Estimated by a model fitted to DFT

P63/mmc WS2(0001) on P3121 B2O3(01-11) by surrogate r²SCAN+rVV10 → work of separation per unit area 0.23 J/m2